Learned estimates of DFT results for known or invented materials (not calculations)

compound, symmetry, functional, magnetic moment [μB/atom]
HfGe₈Sn₁₅S₄₈, "P1, no. 1", ML-r2SCANh, 0.000
Cs₂VO₃, "Cmcm, no. 63", ML-r2SCAN+U, 0.000
Ba8Si7TiO24, Pm-3m, ML-r2SCAN0, 0.000
La₆ClO₁₂, "R3̄, no. 148", ML-r²SCAN, 0.063
Ti₆Mn₃AsHPd₂O₁₇, "Pmna, no. 53", ML-r2SCAN+U, 0.001
Ag₅Mo, "P3̄m1, no. 164", ML-r²SCAN, 0.000
KAsS₃, "Immm, no. 71", ML-r2SCAN+rVV10, 0.000
Sc3Ga2Si3, I4cm, ML-r²SCAN, 0.000
CaCoTeO₅, "P6̄, no. 174", ML-r2SCAN+U, 0.000
Bi₁₂AgIn₁₉Se₄₈, "P1̄, no. 2", ML-HSEsol, 0.000
Lu₂Zn₄ThO₄S₅, "I4̄m2, no. 119", ML-r²SCAN, 0.000
CsTe₂FeO₈, "P3̄m1, no. 164", ML-r2SCAN+U, 0.000